Machine-learning estimates, not calculations

Within ML-HSE06 hybrid DFT, Be on Ga's site next to a vacancy of P in zinc-blende GaP (F-43m) (remark: shallow levels aren't counted) is found to have a transition level above valence band (+2/0) of 0.48 eV.
A vacancy on the oxygen sublattice adjacent to selenium substituting for oxygen in monoclinic HfO2 was studied in surrogate HSE06 hybrid DFT (remark: shallow levels aren't counted), where its transition level above valence band (+8/+6) equals 0.33 eV.